Learned estimates of DFT results for possibly hypothetical materials (not first-principles results):

Al0.8125Ga0.1875As0.4375Sb0.5625/In0.3125Al0.6875As0.5625Sb0.4375 on GaSb(001); ML-HSE06+SOC (remark: this method failed a lab check); conduction band offset (In$_{0.3125}$Al$_{0.6875}$As$_{0.5625}$Sb$_{0.4375}$ relative to Al$_{0.8125}$Ga$_{0.1875}$As$_{0.4375}$Sb$_{0.5625}$) -0.1 eV